Rough figures, taken from calculations and perturbed at random.

Modelling diffusion of interstitial tungsten in gallium mononitride (P63mc, wurtzite, 3+ charge state, unpaired electrons: 1) with approximate r2SCAN, one finds that the upper limit on E_mig for 3D diffusion is 0.96 eV.
Evaluating the metastable transition level ε(+1/0) measured down from the CBM for substitutional silicon on the gallium site next to a gallium vacancy in indium gallium zinc oxide (P2/m, an ordered alloy) (remark: the host may rearrange around Si_Ga–v_Ga(+1); Si_Ga–v_Ga can rearrange into a lower defect) with approximate HSE06 gives 1.24 eV.
System: diffusion of interstitial titanium in zirconium(IV) silicate (I41/amd, zircon-type, 2+ charge state, unpaired electrons: 2); functional: approximate r2SCAN; upper limit on E_mig for 3D diffusion: about 2.59 eV.
The approximate HSE06 energy change on moving the impurity from the main interface site to the P site in the bulk of InP for As- or P-site O at the In0.5Ga0.5As-on-InP(001) interface (1.43×10¹⁴ per cm²) is 0.0 eV.
Approximate HSE06 pair binding energy (> 0 is attractive) for neutral pair from neutral constituents for In on Si's site next to interstitial Ni in diamond cubic Si (Fd-3m): about 0.67 eV.
Within approximate r2SCAN, the GB segregation free energy for Hg in Al at 500 K comes to -0.44 eV.
System: C on O's site next to C on O's site in HfO2 (Pca21) (remark: the host may rearrange around C_O–C_O(+6); C_O–C_O(+6) may not be converged; a level of C_O–C_O may be missing); functional: approximate HSE06; pair binding energy (> 0 is attractive) for (C_O-C_O)[+6] from C_O[+3] + C_O[+3]: 1.59 eV.
Here the Schottky barrier Φn for GaSb(110) with a MoIr overlayer (remark: this method failed its lab check) is given by approximate r2SCAN with HSE06 band edges as 0.20 eV.
System: tellurium replacing germanium or silicon at the interface between the Ge layer and the Si0.25Ge0.75(001) substrate (1.59×10¹⁴ per cm²) (remark: the alloy is an ordered stand-in); functional: approximate HSE06; energy on the substitutional site in the interior of Ge relative to the main interface site: about 0.1 eV.
For the dopant segregation energy referenced to the bulk for substitutional Ga on Si site 1 of plane 2, with 4 Si nearest neighbors, in sample 2 of an amorphous Ti0.33Si0.67 contact to Si, the approximate r2SCAN (VASP, relaxed) value is about -0.2 eV.
Checked the approximate r2SCAN pair binding energy (> 0 is attractive) for (Si_Ga-Zn_Ga)[0] from Si_Ga[+1] + Zn_Ga[-1] for Si on Ga's site next to Zn on Ga's site in wurtzite GaN (P63mc) and got about 0.7 eV.
Within approximate r2SCAN+rVV10, the W_sep for Pnna GeAsSe(001) on P-421m BaS3(001) comes to 0.03 J/m^2.
For the 3D migration barrier for V_In-mediated Si_In diffusion in diindium trioxide (Ia-3, bixbyite, 2- charge state), the approximate r2SCAN value is about 1.96 eV.
